# Predictions of a model fitted to DFT for real and hypothetical materials

compound, symmetry, functional, mean lattice thermal conductivity with one isotope of each element at 300 K by the Boltzmann equation in r2SCAN [W/(m K)]
NdIrO₃, #62, ML-r2SCAN, 8.0